La$_{0.36}$Sn$_{0.03}$Si$_{0.45}$As$_{0.16}$ glass was studied in ML-r²SCAN+rVV10 (remark: a learned potential made the glass), where its formation energy equals -0.76 eV/atom.

Within ML-r2SCAN meta-GGA, Nb2AlC on CdSe(0001) is found to have an interface energy of -0.23 J/m².

Within ML-r2SCAN meta-GGA, Ce$_2$Y$_2$UO$_{10}$ [R-3m] is found to have an electronic permittivity by r2SCAN of 5.85.

La4BrCl3 [I4/mmm] was studied in ML-r²SCAN+rVV10, where its shear modulus equals 20.6 GPa.

Ti$_{0.52}$Hf$_{0.48}$O$_2$ glass was studied in ML-r²SCAN+rVV10 (remark: a learned potential made the glass), where its Young's modulus equals 136 GPa.

Within ML-HSE06 hybrid DFT, the (100) C$_{16}$H$_{24}$MgN$_2$O$_8$ surface [P-1] (from the bulk band edges) is found to have an ionization potential of 6.23 eV.

VFe$_5$B$_2$C [Pbcn] was studied in ML-r2SCAN meta-GGA, where its shear modulus equals 129 GPa.

Y$_8$Mg [I4/mmm] was studied in ML-r2SCAN meta-GGA, where its shear modulus equals 20.9 GPa.

Within ML-r²SCAN with HSE06's shift, Ag$_{0.23}$Sb$_{0.3}$Se$_{0.47}$ glass (remark: a learned potential made the glass; this method failed a lab check) is found to have a predicted Tauc gap of 0.88 eV.

A manganese-on-antimony antisite in Mn$_2$Bi$_3$SbO$_8$ [Fdd2] was studied in ML-DD-RSH-CAM (remark: further charges may be stable), where its transition level above valence band (+1/0) equals 0.16 eV.

K$_2$Hg(H$_2$P$_2$O$_7$)$_2$·2H$_2$O [P-1] was studied in ML-HSE06 hybrid DFT, where its electronic permittivity equals 2.35.

BaSn3S4 [P2/c] was studied in ML-HSEsol, where its formation energy equals -0.92 eV/atom.

A hydrogen interstitial defect in LaBN$_2$ [I-42d] was studied in ML-HSE06 hybrid DFT (remark: further charges may be stable), where its transition level above valence band (+1/0) equals 2.28 eV.

Within ML-r²SCAN with HSE06 band edges, Zr3Au on 3C-SiC(001) (remark: this method failed a lab check) is found to have an electron barrier of 0.30 eV.

Within ML-r2SCAN meta-GGA, the Al host with Br solute at T = 850 K is found to have a free energy of segregation to grain boundaries of -1.60 eV.

the (100) silver tungsten sulfide surface [Fd-3m] was studied in ML-r2SCAN meta-GGA, where its ionization potential equals 5.79 eV.

Within ML-r2SCAN meta-GGA, the (001) surface of NdOsO3 [Pnma] is found to have a work function of 4.21 eV.

Within ML-r2SCAN meta-GGA, a-Al$_2$O$_3$ with a crystalline Ta$_3$OsN$_4$ overlayer (remark: a learned potential made the glass) is found to have a unrelaxed work of separation of 1.14 J/m².

Within ML-r2SCAN meta-GGA, a neutral Pd vacancy in VPd6Cu [P4/mmm] (Pd-rich) is found to have a formation energy of 1.36 eV.

the Ge/In$_{0.125}$Ga$_{0.875}$As$_{0.4375}$P$_{0.5625}$ interface on GaAs(110) was studied in ML-HSE06+SOC (remark: this method failed a lab check), where its electron barrier from the first layer into the second equals 0.15 eV.

amorphous Bi82Si18 oxide was studied in ML-r2SCAN meta-GGA (remark: a learned potential made the glass), where its static dielectric constant equals 23.0.

Y$_{14}$N$_9$S$_5$ [R-3m] was studied in ML-HSE06 hybrid DFT, where its predicted band gap equals 0.00 eV.

crystalline Ag3Ti on amorphous HfO2 with 7 O/nm² between them was studied in ML-r2SCAN meta-GGA (remark: a learned potential made the glass), where its unrelaxed work of separation equals 3.96 J/m².

The (100) surface of Ba2BiUS6 [C2/m] was studied in ML-r²SCAN+rVV10, where its surface energy equals 0.57 J/m2.